Properties predicted by machine learning (not first-principles results)

[ML-DFT-r2SCAN] Sr3ZrSn12 [P4/mmm, No. 123]: C66 = 31 GPa
[ML-DFT-r2SCAN] MgRu6Sb4 [P-6m2, No. 187]: color coordinate L* = 76